Estimates, from a fitted model

For each compound: ML-estimated static dielectric constant; ML-estimated average volume per atom [Å³]
Ba2ZnTeO6 = 16.4, 13.65
Y2SO6 (C2/c) = 11.0, 11.91
CdI = 14.7, 33.8
Ba2Hf7S16 = 21.1, 23.3
Cs2Nb2SiMo2O14 = 20.9, 16.16
Cs0.96K0.04O1.87 = 6.5, 24.6
La0.3Ca0.7MnO3 = 30.1, 10.88
Cu3H4K2O12P4 = 5.5, 12.77
Zn0.06Co2.94O4 = 10.8, 9.39
CsLaSe2O8 = 9.9, 16.44
Sr2LaVTe6 = 18.5, 31.7
KSmV2H4O9 = 9.0, 12.43
Cs2CaP2O7 = 7.8, 16.68
GdSbTe4 = 25.2, 31.4
K4Zn3O5 = 9.1, 16.63
CuAgAsO4 = 9.2, 12.48
CaPdSeO6 = 10.1, 12.08
Co4CeMn3O12 (R-3m) = 16.2, 10.31
Sr0.8Ca1.2Ge3O8 = 10.3, 12.83
Ba2Ce0.016Sm0.65Gd0.35NbO6.032 = 41.9, 15.47
KAs2O5 = 8.8, 14.23
TaGeAlO6 = 17.4, 10.39
La0.2Ca0.8CdS3 = 13.8, 23.1
Na1.12Ag0.88MoO4 (Fd-3m) = 7.7, 14.06